{"formula": "Zr2FeGe", "sg": "Amm2", "xc": "ML-r2SCAN", "plasma frequency ωp [eV]": 2.31}